ML estimates for real and hypothetical materials (not first-principles results)

According to ML-r²SCAN0, tetragonal NaY2Al3Hf2O12 (space group I41/acd) has a predicted band-gap energy of 7.4 eV.

According to ML-r2SCAN, tetragonal Hf2V2Cr4Co2Si13 (space group P4/nmm) has a predicted band-gap energy of 0.0 eV.

At the ML-r2SCAN level, orthorhombic ScVIr (space group Imma) shows a predicted band-gap energy of 0.0 eV.

At the ML-r2SCAN level, cubic HfPdCuZn (space group F-43m) shows a predicted band-gap energy of 0.0 eV.

According to ML-r2SCAN, cubic Sr4Al6O12(SeO4) (space group I-43m) has a predicted band-gap energy of 4.2 eV.

According to ML-r²SCAN+rVV10, rhombohedral HfZrAsTe (space group R3m) has a predicted band-gap energy of 0.0 eV.

According to ML-r²SCAN+rVV10, monoclinic C2H4O (space group P21/c) has a predicted band-gap energy of 6.2 eV.

According to ML-r²SCAN+rVV10, monoclinic Nb(NH3)2Te (space group C2/c) has a predicted band-gap energy of 0.4 eV.

At the ML-r2SCAN level, monoclinic Na6Pu4UPaSe12 (space group C2/m) shows a predicted band-gap energy of 0.0 eV.

At the ML-r2SCAN level, monoclinic Bi2GaO5 (space group C2/c) shows a predicted band-gap energy of 0.3 eV.

At the ML-revTPSS level, orthorhombic LaCoNi4 (space group Cmmm) shows a predicted band-gap energy of 0.0 eV.

According to ML-r2SCAN, Hf7Nb2N9 (space group Fm-3m) has a predicted band-gap energy of 0.0 eV.